{"compound": "Li₆Ti₂O₇", "space_group": "C2/c", "system": "temperature: 300", "method": "ML-r²SCAN", "isotropic average of the lattice thermal conductivity tensor at room temperature without isotopic disorder (phonon Boltzmann equation, r2SCAN meta-GGA) [W m-1 K-1]": 4.3}
{"compound": "amorphous Ge35Sb42Se23", "method": "ML-r²SCAN+rVV10", "remark": "a learned potential made the glass", "ρ [g/cc]": 5.51}
{"compound": "ZnMnSe₂", "space_group": "P3̄1m", "method": "ML-r²SCAN and HSE06", "εs": 20.5}
{"compound": "CsTlCl4", "space_group": "I41/a", "method": "ML-r²SCAN and r²SCAN+rVV10", "εs": 6.6}
{"compound": "ZnGa₂SiAs₄", "space_group": "I4̄2m", "system": "Ti substitutional on Zn", "method": "ML-HSE", "remark": "further charges may be stable", "acceptor ionization energy (-/0) [eV]": 1.73}
{"compound": "LaZr2F11", "space_group": "Ibam", "method": "ML-r²SCAN", "modulus of rigidity [GPa]": 39.7}
{"compound": "amorphous Ba54Nb46 oxide", "method": "ML-r²SCAN with HSE06's shift", "remark": "a learned potential made the glass; this method failed a lab check", "predicted Tauc optical gap [eV]": 4.91}
{"compound": "TaNb3Te8", "space_group": "P-6m2", "method": "ML-HSE", "predicted E_gap [eV]": 0.00}
{"compound": "KTlGeS₃", "space_group": "C2/m", "method": "ML-r²SCAN+rVV10", "mean linear CTE at room temperature [ppm/°C]": 26.6}
{"compound": "β-Ga₂O₃(001)/LaPd₅ interface", "method": "ML-r²SCAN with HSE06 band edges", "remark": "this method failed a lab check", "electron injection barrier [eV]": 0.42}
{"compound": "TeSe₂", "space_group": "R3̄m", "system": "As substitutional on Se", "method": "ML-DD-RSH-CAM", "remark": "further charges may be stable", "(0/+) level relative to the valence band maximum [eV]": 0.14}
{"compound": "RaAl₄SiAs₂O₁₂", "space_group": "R3̄", "method": "ML-HSE", "predicted E_gap [eV]": 5.67}
{"compound": "Cr₁₀Ni₁₅Ir₃W", "space_group": "P3̄m1", "method": "ML-r²SCAN", "Drude plasma energy ħΩ_p [eV]": 2.16}
{"compound": "1L Sb₂Te₃/1T-TaSe₂", "method": "ML-r²SCAN+rVV10", "unrelaxed W_sep [J/m²]": 0.29}
{"compound": "body-centered cubic molybdenum", "system": "single tantalum impurity atom", "method": "ML-r²SCAN", "enthalpy of solution from the pure element [eV]": -0.67}
{"compound": "In₂PdBa₄Se₈", "space_group": "P1̄", "system": "(001) face", "method": "ML-r²SCAN+rVV10", "VBM depth below vacuum [eV]": 4.68}